Estimates, from a fitted model

For each compound: ML-estimated bandgap [eV]; ML-estimated volume per atom [Å³]; ML-estimated incompressibility [GPa]; ML-estimated highest phonon frequency [wavenumbers]
RbCa$_2$BCl$_2$O$_3$ 6.8, 22, 33, 1278
La$_3$BTeO$_9$ 4.0, 13.7, 110, 1173
La$_3$TmBi$_4$O$_{12}$ 2.9, 16.3, 77, 644
tetragonal NaYTe$_{3.6}$Se$_{0.4}$O$_{10}$ (P4$_2$/nbc) 3.8, 16.3, 37, 807
Lu$_{1.08}$Sb$_{0.92}$Te$_3$ 0.46, 32, 35, 170
Yb$_6$TcO$_{11}$ 2.9, 12.7, 170, 668
RbSn$_{0.83}$Ge$_{0.17}$Br$_3$ 1.9, 37, 15, 165
Cs$_2$CoNiCl$_6$ 3.2, 26, 22, 317
CdSe$_{0.11}$S$_{0.89}$ 2.3, 25, 60, 299
Sn$_3$N$_{3.96}$O$_{0.04}$ 1.7, 13.0, 170, 768
Mg$_{0.84}$Mn$_{0.16}$Se 3.3, 22, 58, 271
Li$_{4.8}$Te$_{3.2}$Pb$_3$ 0.65, 25, 27, 279
RbSi0.85W0.15 1.1, 35, 16, 484
KVZnO$_4$ 3.4, 16.1, 37, 915
K$_2$Mg(MnSe$_3$)$_2$ 1.3, 27, 24, 302
Ga$_{0.3}$In$_{0.7}$P 1.7, 24, 73, 352
Pb$_{0.9}$Sr$_{0.1}$Se 0.43, 29, 51, 68.8
BaInAgSe$_3$ 1.9, 28, 40, 203
CsCd$_2$BI$_2$O$_3$ 4.3, 28, 22, 1187
Cd0.48Ca0.52S 3.2, 22, 65, 283
Sr$_3$TiAl$_{0.03}$Fe$_{0.97}$O$_{6.76}$ 2.1, 13.1, 140, 717
RbBeAs 1.6, 25, 36, 613
NaSmS1.98Se0.02 3.4, 24, 45, 255
In$_{0.2}$Ga$_{0.8}$P 2.2, 21, 80, 377
Ba$_3$Li$_{0.1}$Na$_{0.9}$NbO$_6$ 3.8, 16.4, 80, 739
Pr$_2$Zr$_5$O$_{13}$ 4.7, 13.1, 160, 766
RbCd$_4$In$_5$Te$_{12}$ 1.4, 35, 22, 194
Nd$_2$AgRuO$_6$ 1.2, 13.2, 140, 681
SrCoSSe 1.0, 23, 51, 335
ZnScInO$_4$ 4.0, 12.3, 170, 649
Sc$_{0.995}$Al$_{0.005}$PO$_4$ 7.0, 10.5, 170, 1094
Hg3.76Be0.24Ga4GeSe12 1.8, 25, 40, 378